{"formula": "Ag₀.₅K₀.₅TaO₃–YInO₃ heterointerface (substrate: KTa₀.₅Nb₀.₅O₃(001))", "xc": "an ML model of a dielectric-dependent hybrid + SOC", "remark": "this method failed a lab check", "electron barrier from K₀.₅Ag₀.₅TaO₃ into YInO₃ [eV]": 1.2}
{"formula": "β-Al0.25Ga1.75O3/β-Ga2O3 on β-In0.5Ga1.5O3(001)", "xc": "an ML model of a dielectric-dependent hybrid + SOC", "remark": "this method failed a lab check", "electron barrier from β-Al₀.₂₅Ga₁.₇₅O₃ into β-Ga₂O₃ [eV]": -0.2}